Within ML-r2SCAN, BaCo9In3Se9Sn3 in P-1, No. 2 is found to have an average interband dielectric loss factor ε″ over the 800–2500 nm band of 15.
Au3Ca2Pd3Si3Zn2 in P6_3/mmc, No. 194 was studied in ML-r2SCAN, where its average interband dielectric loss factor ε″ over the 800–2500 nm band equals 30.
Within ML-r2SCAN, LaYSnPd in F-43m is found to have an average interband dielectric loss factor ε″ over the 800–2500 nm band of 27.
Within ML-r²SCAN+rVV10, AlBiIn2 in P4/mmm, No. 123 is found to have an average interband dielectric loss factor ε″ over the 800–2500 nm band of 70.
Within ML-r2SCAN, CdCoMn4S8 in F-43m, No. 216 is found to have an average interband dielectric loss factor ε″ over the 800–2500 nm band of 10.
AlGeY2 in P4/mmm, No. 123 was studied in ML-r2SCAN, where its average interband dielectric loss factor ε″ over the 800–2500 nm band equals 22.
AgCa3In4Mg9 in R-3m, No. 166 was studied in ML-r2SCAN, where its average interband dielectric loss factor ε″ over the 800–2500 nm band equals 53.
BiO6PtRh2 in Cmmm, No. 65 was studied in ML-r2SCAN, where its average interband dielectric loss factor ε″ over the 800–2500 nm band equals 7.